ZnHfF6(100) surface (space group Fm-3m, No. 225)
functional: ML-r2SCAN meta-GGA
ionization potential: 10.0 eV

AlGaN2(10-10) covered by TaTe2
functional: ML-r2SCAN meta-GGA
interface energy: 1.8 J/m²

Mn (space group Pm-3n, No. 223), dilute solid solution of antimony
functional: ML-r2SCAN meta-GGA
heat of solution from its element: -0.1 eV

Ca2Mg12Zn7 (space group P-3, No. 147)
functional: ML-r2SCAN meta-GGA
shear modulus: 21 GPa

CdCo4Te5 (space group P3m1)
functional: ML-HSE06 hybrid DFT
electronic permittivity: 9

monolayer GaS on Mg(10-10)
functional: ML-r2SCAN+rVV10
unrelaxed work of separation: 0.3 J/m²

La2Co3IrAs4 (space group P-4m2, No. 115), iridium–lanthanum anti-site defect pair, charge: 0
functional: ML-r2SCAN meta-GGA
energy to exchange two nearby atoms: 4.6 eV

amorphous Si84La16 oxynitride with 12% N
functional: ML-r2SCAN meta-GGA
remark: a learned potential made the glass
formation energy: -2.8 eV/atom

TlBeAuS2 (space group P2/c, No. 13)
functional: ML-r2SCAN+rVV10
mean electron mass: 0.3 electron masses

Li3N (space group P63/mmc)
functional: ML-HSE06 hybrid DFT
electronic permittivity: 4.5

BiGaN2 (space group I-42d, No. 122), neutral N vacancy defect, nitrogen-rich environment
functional: ML-r2SCAN meta-GGA
defect formation energy: 0.1 eV

CuNi7O8 (space group P63mc), Al on O's site
functional: ML-DD-RSH-CAM
remark: further charges may be stable
transition level above valence band (+1/0): 2.0 eV